Properties predicted by machine learning for real and hypothetical materials

Q: What does ML-r2SCAN+U shifted to the HSE06 gap give for Cs2Na5Al3CrF18 (Amm2)?
A: The estimated offset of the absorption onset above the band gap is 2.282 eV.

Task: estimate the ML-r2SCAN meta-GGA result for AgBTe2 (R3c).
Answer: piezoelectric coefficient d33 maximized over crystal orientation 10.2 pC/N

Q: What does ML-r2SCAN+rVV10 give for Ca5Mg3Bi6As3 (P-3)?
A: The unscreened plasma energy of the conduction electrons is 2.98 eV.

Q: What does ML-r2SCAN meta-GGA give for Ca2Y2Sc3GaFeRh (P4mm)?
A: The mean interband ε″ (800–2500 nm) is 32.0.

Task: estimate the ML-r2SCAN meta-GGA result for Ho5Ni2Te2 (Cmcm).
Answer: volumetric mass density 8.97 g/cm^3

Task: estimate the ML-r2SCAN meta-GGA result for NiAg8Te4Pd3 (P4mm).
Answer: lowest of the three principal unscreened plasma energies 2.34 eV

Task: estimate the ML-r2SCAN meta-GGA result for La2InGe2 (P4/mbm).
Answer: reflectance at a wavelength of 633 nm 54.7 %

Q: What does ML-r2SCAN+rVV10 give for La3PbTh (Pm-3m)?
A: The DOS(EF) is 1.25 per eV per atom.

Q: What does ML-r2SCAN meta-GGA give for Li9H7FO (Pnnm)?
A: The r2SCAN Eg w/o SOC is 3.58 eV.

Q: What does ML-r2SCAN meta-GGA give for Sr3Al3Ca2 (Pmm2)?
A: The universal anisotropy factor AU is 0.86.

Task: estimate the ML-r2SCAN+rVV10 with HSE06 band edges result for the orthorhombic MoO3(100)/perovskite GdScO3(100) heterojunction (remark: 4f levels left out).
Answer: conduction band offset of the film with respect to the substrate -4.66 eV

Q: What does ML-r2SCAN meta-GGA give for Sc4AuCu2Pd (R-3m)?
A: The spectral width of the hyperbolic regime is 0.000 eV.

Task: estimate the ML-r2SCAN meta-GGA result for Y2Sc2NbCu3 (Pmmm).
Answer: interband contribution to ε2 at 5 eV 7.14

Task: estimate the ML-r2SCAN+rVV10 result for Cs7KCe4U4Te24 (C2/m).
Answer: volumetric mass density 5.62 g/cm^3

Q: What does ML-r2SCAN meta-GGA give for Ca2La2Pd15 (R-3m)?
A: The average volume per atom is 18.3 Å³ per atom.

Q: What does ML-r2SCAN meta-GGA give for ZrCoZn2 (Cmcm)?
A: The magnon bandwidth is 246 meV.